Estimates, from a fitted model

# ML-estimated Debye temperature [K]; ML-estimated melting point T_m [K]; ML-estimated volume per atom [Å^3]; ML-estimated highest phonon frequency [cm⁻¹]
SmScSi5 is 489 1461 17.65 400
Rh0.7Co0.3 is 453 1776 13.12 240
KCuTiTe3 is 169 1080 27.6 250
SrSbS2F is 243 1116 22.3 380
WTaTiV is 305 2170 16.22 310
Yb0.2La0.8 is 138 1096 38.7 120